# Predictions of a model fitted to DFT for possibly hypothetical materials (not simulated directly)

ML-r²SCAN+rVV10 predicts that Y<sub>6</sub>BiTe<sub>5</sub> (C2/m) has a formation energy per atom of -1.51 eV per atom.